SnBeCa$_{3}$Te$_{5}$ in R$\bar{3}$m was studied in ML-r2SCAN+rVV10, where its G equals 23.0 GPa.
Lu$_{2}$BaSi$_{3}$O$_{10}$ in P2$_{1}$/m was studied in ML-hybrid DFT (HSE06), where its high-frequency relative permittivity equals 2.95.
Sr in Ag at 450 K was studied in ML-DFT (r2SCAN), where its free energy of grain boundary segregation equals -0.97 eV.
the Nd$_{2}$GeO$_{5}$(100) surface in P2$_{1}$/c was studied in an ML model of the study of adsorption in HSE06+D4 (starting from r2SCAN's structures), where its adsorption energy E$_{ads}$ of OH calculated using HSE06 with the D4 dispersion correction equals 1.96 eV.
Within ML-DFT (r2SCAN), amorphous Co$_{63}$Al$_{18}$Fe$_{12}$B$_{7}$ (remark: a learned potential made the glass) is found to have a formation energy relative to the pure elements of -0.05 eV atom⁻¹.
Within ML-r2SCAN+rVV10, the Cu$_{2}$Rh$_{7}$(01$\bar{1}$2) surface in P$\bar{3}$m1 is found to have an E$_{vac}$ − E$_{F}$ of 5.02 eV.
Bi$_{2}$Pt$_{2}$SnY in P$\bar{3}$m1 was studied in ML-DFT (r2SCAN), where its G equals 22.4 GPa.
Within ML-DFT (r2SCAN), SrTeF$_{6}$ in Fdd2 is found to have a bulk modulus K of 33.7 GPa.